ML estimates for real and hypothetical materials (not simulated directly)

Q: What does ML-r2SCAN+rVV10 give for the Ta3SCl7 homobilayer (remark: this method failed a lab check)?
A: The work of separation W_sep is 0.24 J/m².

Q: What does ML-r2SCAN+rVV10 give for Tl4KCs3Cl8 (R-3m, rhombohedral)?
A: The estimated energy band gap is 3.9 eV.

Task: estimate the ML-HSE06 + spin-orbit coupling result for the SiSn (Sn content 12.5%)/SiGe (Ge content 75%) heterojunction on a (001) InP substrate (remark: this method failed a lab check).
Answer: valence-band offset (first layer minus the second layer) -0.3 eV

Q: What does ML-r2SCAN with HSE06 band edges give for a ScH2 contact on GaN(10-10) (remark: this method failed a lab check)?
A: The Schottky barrier height for electrons is 0.7 eV.